These calculated values have been blurred a little, so none is exact

When P on the Si sublattice adjacent to an extra Si atom between lattice sites in silicon is calculated with approximate HSE06 (remark: P_Si–Si_i(0) has rearranged away from the named sites), the binding energy for P_Si(+1) + Si_i(-1) → P_Si–Si_i(0) is 1.1 eV.
We ran approximate HSE06 on In on Hf's site next to Zr on Hf's site in monoclinic HfO2 (remark: the host may rearrange around In_Hf(+1)) and found that its binding energy evaluated at the host's own trapped hole's level is 0.1 eV.